ZnSe/In0.8125Al0.1875P on InP(001) by ML-HSE06 with spin–orbit coupling (remark: this method failed a lab check) => conduction band offset (In0.8125Al0.1875P relative to ZnSe) -0.02 eV
K4MnCl6 [R-3c], (12-32) surface by ML-r²SCAN+U+rVV10 => specific surface energy 0.33 J m⁻²
amorphous Al0.34Hf0.32Y0.3Sc0.04O1.66 by ML-r²SCAN+rVV10 (remark: a learned potential made the glass) => elastic modulus 135 GPa
HfS2(0001)/SiGe(110) interface by ML-r²SCAN+rVV10 with HSE06 band edges => valence band offset (HfS2 relative to SiGe) -1.19 eV